Approximate values from a learned model for known or invented materials (not calculations):

ML-GGA-PBEsol run on Mg2NbZnGa5Au (P-4m2) finished: resistivity at 300 K = 19.6 μΩ cm
ML-r²SCAN run on Zr4Cr (I4/m) finished: estimated band gap = 0.00 eV
ML-r2SCAN+rVV10 with HSE06 band edges run on Ir(111) on CaO(110) (rock salt structure) finished: electron barrier = 2.60 eV
ML-HSE run on ScAlMo3O12 (I-4m2), (102) face, from the bulk band edges finished: ionization potential = 9.80 eV